These calculated values have been blurred a little, so none is exact

The Ti-O pair (Ti_Ga–Oᵢ) in beta-Ga₂O₃ was studied in approximate HSE, where its binding energy of the complex (EF at midgap, positive means attraction) equals 0.06 eV.
B on C's site next to a vacancy of Si in 3C-SiC in F-43m was studied in approximate HSE (remark: B_C–v_Si(0) can rearrange into a lower defect; v_Si can rearrange into a lower defect), where its binding energy of the complex (B_C⁰ + V_Si⁰ -> (B_C–V_Si)⁰, positive means attraction) equals 1.6 eV.
Te on Si's site next to a vacancy of Si in diamond cubic Si in Fd-3m was studied in approximate HSE, where its binding energy of the complex (Te_Si⁺ + V_Si⁻ -> (Te_Si–V_Si)⁰, positive means attraction) equals 2.31 eV.
Within approximate HSE, the C-H pair (C_O–Hᵢ) in ferroelectric orthorhombic HfO₂ (remark: C_O–H_i(+5) may not be converged; the host may rearrange around C_O(+4)) is found to have a binding energy of the complex (C_O⁴⁺ + Hᵢ⁺ -> (C_O–Hᵢ)⁵⁺, positive means attraction) of 0.15 eV.
Within approximate HSE, Ag on Zn's site next to Na on Zn's site in wurtzite ZnO in P63mc (remark: a level of Na_Zn may be missing) is found to have a binding energy of the complex (Ag_Zn⁻ + Na_Zn⁻ -> (Ag_Zn–Na_Zn)²⁻, positive means attraction) of -0.08 eV.
Within approximate HSE, the C-Ga pair (C_Si–Ga_Si) in α-quartz SiO₂ is found to have a binding energy of the complex (C_Si⁰ + Ga_Si⁰ -> (C_Si–Ga_Si)⁰, positive means attraction) of 1.36 eV.
Within approximate HSE, In on Ga's site next to a vacancy of Ga in wurtzite GaN in P63mc (remark: In_Ga–v_Ga(+1) can rearrange into a lower defect; In_Ga–v_Ga can rearrange into a lower defect) is found to have a binding energy of the complex (In_Ga⁰ + V_Ga⁺ -> (In_Ga–V_Ga)⁺, positive means attraction) of -0.04 eV.
Within approximate HSE, the Sc-vacancy pair (Sc_Zr–V_O) in monoclinic ZrO₂ is found to have a binding energy of the complex (Sc_Zr⁰ + V_O²⁺ -> (Sc_Zr–V_O)²⁺, positive means attraction) of 1.01 eV.